Pnma CaSc2O4(100) on Pm-3m NbRh3(100) was studied in ML-r²SCAN+rVV10 (remark: this method failed a lab check), where its work of separation equals 1.86 J/m².